{"formula": "HgMoSe2", "sg": "P-6m2", "case": "neutral selenium vacancy defect, Se-rich growth conditions", "xc": "ML-r2SCAN+rVV10", "defect formation energy [eV]": 3.03}
{"formula": "AgGaCr4Se8", "sg": "F-43m", "case": "(331) surface, from the bulk band edges", "xc": "ML-HSE06", "ionization energy [eV]": 5.62}